formula	space group	method	plasma frequency [eV]
SrCa3Zn2	P21212	ML-r2SCAN meta-GGA	2.56
orthorhombic LiV2PdPt2	Imm2, No. 44	ML-r2SCAN meta-GGA	2.91
cubic CeZr2	Fd-3m, No. 227	ML-r2SCAN meta-GGA	3.50
tetragonal Ca2RhPd3Si4	P-4m2, No. 115	ML-r2SCAN meta-GGA	4.59
monoclinic CrBi5S6	C2/m, No. 12	ML-r2SCAN meta-GGA	2.75
rhombohedral CaY3Ag14	R3m, No. 160	ML-r2SCAN meta-GGA	3.80
hexagonal ZrSc10Al6ZnRh2	P-62m, No. 189	ML-r2SCAN meta-GGA	2.34
Te4Cr2AuZn	R-3m	ML-r2SCAN meta-GGA	1.99